Machine-learning estimates, not calculations

According to surrogate HSE06, Ge on the Si sublattice in the first coordination shell of Mg at a site normally held by C in 4H-SiC has a binding energy (positive if they attract) (between neutral defects) of 0.36 eV.